Machine-learning estimates for materials that may not exist (not simulated directly).

According to ML-r2SCAN, Sr<sub>2</sub>PtTiO<sub>6</sub> (space group I4/m) (at 300 kelvin) has an isotopically pure lattice thermal conductivity of 3.7 W/(m K).
At the ML-r2SCAN level, Ba8Sr4Pd3O18 (space group R-3c) (at 300 K) shows an isotopically pure lattice thermal conductivity of 2.29 W/(m K).
At the ML-r2SCAN level, Bi<sub>2</sub>InTaO<sub>7</sub> (space group Imma) shows a mean lattice thermal conductivity with one isotope of each element at 300 K by the Boltzmann equation in r2SCAN of 1.42 W/(m K).
At the ML-r2SCAN level, Pr<sub>4</sub>Nb<sub>2</sub>O<sub>11</sub> (space group P-1) (at 300 kelvin) shows an isotopically pure lattice thermal conductivity of 2.55 W/(m K).
At the ML-r2SCAN+rVV10 level, Cs<sub>2</sub>Sb<sub>2</sub>O<sub>6</sub> (space group P4/nbm) (at 300 kelvin) shows an isotopically pure lattice thermal conductivity of 3.19 W/(m K).
At the ML-r2SCAN+U level, NiFeGaO<sub>4</sub> (space group Imma) (at 300 kelvin) shows an isotopically pure lattice thermal conductivity of 29.4 W/(m K).
At the ML-r2SCAN level, Fe<sub>2</sub>Ga<sub>4</sub>O<sub>9</sub> (space group P-3c1) shows a mean lattice thermal conductivity with one isotope of each element at 300 K by the Boltzmann equation in r2SCAN of 8.7 W/(m K).
According to ML-r2SCAN, BaLu<sub>2</sub>Ge<sub>3</sub>Te<sub>3</sub>PdO<sub>20</sub> (space group P-1) (at 300 kelvin) has an isotopically pure lattice thermal conductivity of 5.3 W/(m K).
According to ML-r2SCAN, LiSePN<sub>4</sub> (space group P6<sub>1</sub>22) (at 300 kelvin) has an isotopically pure lattice thermal conductivity of 10.9 W/(m K).
At the ML-r2SCAN+rVV10 level, Cs2K2ThTe4 (space group C2/c) (at 300 K) shows an isotopically pure lattice thermal conductivity of 0.53 W/(m K).
According to ML-r2SCAN, K<sub>2</sub>Mn<sub>2</sub>As<sub>8</sub>PtS<sub>29</sub> (space group P1) (at 300 kelvin) has an isotopically pure lattice thermal conductivity of 0.50 W/(m K).
According to ML-r2SCAN, Zr<sub>2</sub>Ga<sub>2</sub>SiAu<sub>2</sub>O<sub>10</sub> (space group P-1) (temperature: 300) has a mean lattice thermal conductivity with one isotope of each element at 300 K by the Boltzmann equation in r2SCAN of 3.7 W/(m K).
According to ML-r2SCAN, Ba<sub>2</sub>BiTaO<sub>6</sub> (space group R-3) has a mean lattice thermal conductivity with one isotope of each element at 300 K by the Boltzmann equation in r2SCAN of 1.43 W/(m K).
At the ML-r2SCAN level, DyMoB<sub>4</sub> (space group Pbam) (at 300 kelvin) shows an isotopically pure lattice thermal conductivity of 38 W/(m K).
According to ML-r2SCAN, Li<sub>5</sub>TcO<sub>6</sub> (space group C2/m) (at 300 kelvin) has an isotopically pure lattice thermal conductivity of 3.9 W/(m K).
According to ML-r2SCAN, Pr<sub>3</sub>TaO<sub>7</sub> (space group C222<sub>1</sub>) (at 300 kelvin) has an isotopically pure lattice thermal conductivity of 2.75 W/(m K).